Estimated by a model fitted to DFT

4H-carborundum (space group #186), complex formed by Cl replacing C and an interstitial Co atom
functional: ML-predicted HSE
remark: shallow levels aren't counted
trap depth E_c − E_t (4+/3+): 2.36 eV

α-quartz silicon(IV) oxide (space group #154), complex formed by Y replacing Si and a missing Si atom
functional: ML-estimated HSE
remark: shallow levels aren't counted
trap depth E_c − E_t (2-/3-): 1.58 eV

wurtzite gallium mononitride (space group #186), complex formed by Sn replacing Ga and an interstitial Cl atom
functional: ML-predicted HSE
remark: shallow levels aren't counted
trap depth E_c − E_t (1+/0): 1.25 eV

monoclinic zirconium(IV) oxide, complex formed by Cu replacing Zr and Sc replacing Zr
functional: ML-predicted HSE
remark: shallow levels aren't counted
trap depth E_c − E_t (2-/3-): 3.01 eV

β-gallium sesquioxide (space group #12), complex formed by Fe replacing Ga and Fe replacing Ga
functional: ML-estimated HSE
remark: shallow levels aren't counted
trap depth E_c − E_t (0/1-): 0.35 eV